Estimates from a network trained on simulations for materials that may not exist (not simulated directly).

Sb2AsS2 in C2/m, N on S's site
functional: ML-r²SCAN+rVV10 with HSE06 band edges
remark: further charges may be stable
ε(0/1-) − E_v: 0.00 eV